Estimates, from a fitted model

For each compound: ML-estimated melting point [K]; ML-estimated enthalpy of formation [eV/atom]; ML-estimated compression modulus [GPa]
GdP2 [Fd-3m] = 1715 -1.17 82
BeAg2F4 = 758 -2.14 50
BaWO3 = 2161 -2.59 189
HfIr = 3069 -0.98 213
H5NCl2 = 423 -0.65 15.0
CaGeS3 = 1137 -1.25 39.7
Cs3PtBr5 = 825 -1.52 11.8
DyCo2Te [Pmma] = 1570 -0.59 85